Surrogate-model predictions

| formula | functional | remark | result |
|---|---|---|---|
| P6/mmm NbAu2(10-11) on P21/m Ir4Si5(001) | ML-predicted r²SCAN+rVV10 | - | ideal work of separation (W_sep) 3.1 J/m^2 |
| Pm-3m LiTl(100) on Fm-3m PrH2(111) | ML-predicted r²SCAN+rVV10 | - | ideal work of separation (W_sep) 1.16 J/m^2 |
| ScAl3(110)/V3B2(100) | ML-predicted r²SCAN+rVV10 | - | ideal work of separation (W_sep) 3.97 J/m^2 |
| HfRu(110)/YbHg(111) | ML-predicted r²SCAN+rVV10 | - | ideal work of separation (W_sep) 2.57 J/m^2 |
| ZnO(11−20) with a Mg(0001) overlayer | ML-predicted r²SCAN+rVV10 | this method failed a lab check: a work of adhesion's change between two substrates | separation work 1.42 J/m^2 |
| K2PdCl4(111)/CaHI(001) | ML-predicted r²SCAN+rVV10 | - | ideal work of separation (W_sep) 0.16 J/m^2 |
| Pm-3m MgPd(111) on Pm-3m HoTl(100) | ML-predicted r²SCAN+rVV10 | - | ideal work of separation (W_sep) 3.09 J/m^2 |
| Fm-3m ScSb(100) on R-3m LiRhO2(10-14) | ML-predicted r²SCAN+rVV10 | this method failed a lab check: work of separation | ideal work of separation (W_sep) 1.72 J/m^2 |